Formula  Symmetry  Case  Theory  Result
CdReCl6  F-43m  -  ML-r²SCAN+U shifted to the HSE06 gap  onset of direct absorption at 1 per μm 3.12 eV
La6MoSb2  P-62m  -  ML-DFT-r2SCAN  interband ε2 (2 eV) 17.4
Ba2CdS3  Pnma  -  ML-r²SCAN+rVV10  zero point energy 27.6 meV/atom
Mg6Rh2Au  P-3m1  -  ML-DFT-r2SCAN  daylight through a 10 nm film 31.2 %
La3MgCa4  R-3m  -  ML-DFT-r2SCAN  interband ε2 (3 eV) 5.15
MgZrPt2Sb2  P1  -  ML-DFT-r2SCAN  largest shear thickness coupling k2 0.5 %
WMn11Ga4  R-3m  -  ML-DFT-r2SCAN  largest spin moment within a sphere 3.62 μB
Ba3SiO5(112)/Co2FeAl(100) interface  -  -  ML-r²SCAN+rVV10  shortest distance across 1.91 Å
SiP  C2/m  -  ML-r²SCAN+rVV10  highest longitudinal phonon frequency at gamma 550 cm-1
TiO(SO4)  P-1  at 300 K  ML-r²SCAN+U  median free path (heat carriers) 5.8 nm
Cs3HBrCl  P21/m  -  ML-r²SCAN+rVV10 shifted to the HSE06 gap  onset of direct absorption at 10 per μm 5.05 eV
CsSb2O4(AsO4)  C2/m  neutral Sb vacancy  ML-r²SCAN+rVV10  change of the net moment by a vacancy 0.913 μB
Sr4Ag2Au5  P2/m  -  ML-DFT-r2SCAN  permittivity at 633 nm (ε2) 11.9
La2InGe2Au6  P4/mbm  -  ML-DFT-r2SCAN  elastic constant (C33) 130 GPa
La3Ta2N6  I4/mmm  -  ML-DFT-r2SCAN  mean phonon frequency 300 cm-1
AlNb4S4Se4  F-43m  -  ML-r²SCAN+rVV10  bulk over shear modulus 2.16